1. Sc4As3S (I-42m), (114) surface: ML-r2SCAN+rVV10 surface energy per unit area 0.92 J m⁻²